According to ML-DFT (r2SCAN), AlGaN<sub>2</sub> (0001) with a Tl overlayer has an interface energy of 1.60 J m⁻².

At the ML-DFT (r2SCAN) level, GaP (001) with a TaNi<sub>2</sub>Ga overlayer shows an interface energy of 0.88 J m⁻².

According to ML-DFT (r2SCAN), In<sub>2</sub>AsP (001) with a VPt<sub>2</sub> overlayer has an interface energy of 0.74 J m⁻².

According to ML-DFT (r2SCAN), ZnO (000-1) with a PtAl<sub>2</sub> overlayer has an interface energy of -2.47 J m⁻².